Machine-learning estimates for known or invented materials

Bi4Se3 (0001)/LiF (100) was studied in ML-r²SCAN+rVV10 with HSE06 band edges (remark: this method failed a lab check), where its barrier height ΦBn equals 5.6 eV.